According to ML-r2SCAN with HSE06 band edges, a $\mathrm{Pt_{Mg}}$ center in tetragonal MgHfN$_{2}$ (I4$_{1}$/amd) (growth conditions giving the lowest defect formation energy) (remark: further charges may be stable) has a defect formation energy ΔH$_{D}$,q (q = +1, E$_{F}$ = E$_{V}$) of 1.71 eV.
At the ML-r2SCAN with HSE06 band edges level, Si on Fe's site in Zn3Fe2SiS8 (Pc) (in the growth that favours it most) (remark: further charges may be stable) shows a defect formation energy ΔH$_{D}$,q (q = +1, E$_{F}$ = E$_{V}$) of -0.53 eV.